CaTiRhP$_2$ [No. 119] by ML-r²SCAN => single-crystal elastic constant C13 72 GPa
Mn$_2$InGe$_2$ [No. 123] by ML-r²SCAN => energy of the lowest non-ferromagnetic order relative to the ferromagnetic state -49 meV per magnetic atom
GaAl$_2$N$_3$ [No. 8], point defect Si$_\text{N}$, at the chemical potential limit most favorable to the defect by ML-r2SCAN with HSE06 band edges (remark: further charges may be stable) => energy of formation for net charge +2 with the electron chemical potential at the VBM 3.4 eV
Li2La3Ga7Pt8 [Cm] by ML-r²SCAN => K 116 GPa
Nb$_2$Al$_3$PO$_{12}$ [No. 15] by ML-r²SCAN => widest phononic band gap 41 cm^-1
Hf$_2$Au$_3$ [No. 139] by ML-r²SCAN => absorptive part of the interband relative permittivity at 1.25 eV 22
Li$_2$NaTaSe$_4$ [No. 121] by ML-r²SCAN => ΔE(VB1–VB2) 0.09 eV
Rb$_2$In$_2$(Ge$_4$O$_{10}$)(GeO$_3$)$_2$ [No. 2] by ML-r2SCAN shifted to the HSE06 gap => optical birefringence (λ → ∞) 0.023